At the ML-r2SCAN level, CALGO [P-1] shows a highest zone-center longitudinal optical phonon frequency of 848 cm⁻¹.